These calculated values have been blurred a little, so none is exact

theta-Al2O3 (space group C2/m), interstitial H beside N substituting for O / approximate HSE06 / complex binding energy, N_O(-1) + H_i(-1) → N_O–H_i(-2) -0.78 eV
alpha-quartz SiO2 (space group P3221), V_O vacancy beside a F atom occupying an O site / approximate HSE06 (remark: the host may rearrange around F_O(0)) / neutral complex dissociation energy 0.6 eV